Estimated by a model fitted to DFT

- Cu3Au(111) deposited on PbF2(111): ML-r2SCAN+rVV10 (remark: this method failed a lab check: a work of adhesion's change between two substrates) ideal work of separation (W_sep) 0.78 J/m2
- TaGe2(10-10) (P6222)/Cu2CdSiTe4(110) (I-42m) interface: ML-r2SCAN+rVV10 (remark: this method failed a lab check: work of separation) separation work 1.49 J/m2
- Fm-3m Co(111) on Fm-3m Pd(110): ML-r2SCAN+rVV10 separation work 3.5 J/m2
- Fm-3m MgO(100) on P-3m1 ThCu2P2(0001): ML-r2SCAN+rVV10 separation work 0.64 J/m2
- Ta3AlC2(0001) (P63/mmc)/BiTi8O7(010) (Cmmm) interface: ML-r2SCAN+rVV10 separation work 3.58 J/m2
- Ba(110) deposited on PtCoO2(01−12): ML-r2SCAN+rVV10 (remark: this method has passed no lab check, and failed one on pairs that react) ideal work of separation (W_sep) 2.31 J/m2
- Fm-3m DyH2(111) on F-43m ScNiSb(100): ML-r2SCAN+rVV10 (remark: this method failed a lab check: work of separation) separation work 1.62 J/m2
- LuMg(110) (Pm-3m)/InF3(01-12) (R-3c) interface: ML-r2SCAN+rVV10 (remark: this method failed a lab check: work of separation) separation work 4.09 J/m2
- TiAl(001) (P4/mmm)/SrSn(010) (Cmcm) interface: ML-r2SCAN+rVV10 separation work 1.69 J/m2
- NbFeSb(110) (F-43m)/Rb2P3(111) (Fmmm) interface: ML-r2SCAN+rVV10 separation work 1.33 J/m2
- Pt2Te3(0001) (R-3m)/HoHg(111) (Pm-3m) interface: ML-r2SCAN+rVV10 separation work 1.86 J/m2
- GaF3(01-12) (R-3c)/KH(100) (Fm-3m) interface: ML-r2SCAN+rVV10 separation work 0.52 J/m2